We used a machine-learned model to estimate what the named method would give for every value below; these are not calculations or measurements. Some random noise has been added.

The surrogate r2SCAN number for the dopant segregation energy (best interface site relative to the semiconductor interior, negative if the interface is preferred) of a single vanadium interstitial in the interfacial region of HfZn2/Si(110) (remark: an idealized interface) is -3.16 eV.
[surrogate r2SCAN] The best-site segregation energy (interface minus semiconductor interior) for C at an interstitial site where Y5Ge3 meets Si(111) (remark: an idealized interface) is about -3.47 eV.
Applied to an interstitial Na atom at the interface that SiGe(110) forms with Ta (remark: an idealized interface), surrogate r2SCAN gives the best-site segregation energy (interface minus semiconductor interior) as -1.3 eV.
In surrogate r2SCAN, the best-site segregation energy associated with an extra F atom between lattice sites at the interface that Si(111) forms with VN (remark: an idealized interface) is -1.1 eV.
